Predictions of a model fitted to DFT for real and hypothetical materials (not simulated directly)

When the silver niobate/potassium metaantimonate heterojunction, coherently strained to (001)-oriented KNbO3 is calculated with an ML model of a dielectric-dependent hybrid + SOC (remark: this method failed a lab check), the CBO (KSbO3 relative to AgNbO3) is -1.82 eV.